# Predictions of a model fitted to DFT for real and hypothetical materials

At the ML-r2SCAN level, YbRh3C in Pm-3m shows a mean linear thermal expansion at 300 K of 8.9 ppm/K.
At the ML-HSE06 + spin-orbit coupling level, the AlN/InxAl1−xN (x = 0.375) heterojunction grown on Al0.1875Ga0.8125N(10−10) (remark: this method failed a lab check) shows a hole barrier from the first layer into the second of -0.69 eV.
According to ML-HSE06 on a learned potential's paths, Pu migration by the vacancy mechanism in Na2ScPuS4 in P2/m (charge: 1, path: the easiest) has a migration barrier of 1.83 eV.
According to ML-r2SCAN+rVV10, body-centered tetragonal In (101) deposited on cubic SrO (100) (remark: this method failed a lab check) has a work of separation of 0.66 J/m².
According to ML-r2SCAN+rVV10, Ge12H6KV4O2S in P2_1/m has a mean electron effective mass of 0.96 m_e.
According to ML-PBE0, Hf3Al2Ge5O19 in P1 has an electronic permittivity of 3.32.
According to ML-r2SCAN+rVV10, amorphous Si84Co16 oxide (remark: a learned potential made the glass) has a Young's modulus of 65 GPa.
At the ML-r2SCANh level, Ac6Bi2Se2O21 in Ibam shows an estimated band gap of 3.07 eV.
According to ML-r2SCAN with hybrid band edges, the InSb/a-Si0.6La0.4O1.8 interface (remark: a learned potential made the glass; this method failed a lab check) has an electron barrier of 4.13 eV.
At the ML-HSE06 + spin-orbit coupling level, the InxAl1−xP (x = 0.3125)/CdS1−xSex (x = 0.3125) heterojunction grown on GaAs(110) (remark: this method failed a lab check) shows an electron barrier from the first layer into the second of -0.73 eV.
According to ML-r2SCAN, Na5Be2AlPbF14 in P-1 has a hole mass of 9.8 m_e.
At the ML-HSE06 level, Ba3NiNb2O9 in P-3m1 shows an electronic permittivity of 4.55.
According to ML-r2SCAN with HSE06 band edges, an IrSn/Ga2AsP (110) Schottky contact (remark: this method failed a lab check) has an electron barrier of 1.18 eV.
According to ML-r2SCAN with HSE06 band edges, an ErS/InP (110) Schottky contact (remark: this method failed a lab check; 4f levels left out) has an electron barrier of 0.28 eV.
According to ML-r2SCAN on a learned potential's paths, Fe migration by the vacancy mechanism in Fe7Co24Pd in Pm-3m (path: the easiest) has a migration barrier of 1.09 eV.
At the ML-r2SCAN+rVV10 with HSE06 band edges level, F-43m GaSb(110) on R-3c Al2O3(0001) shows a valence offset (film less substrate) of 3.15 eV.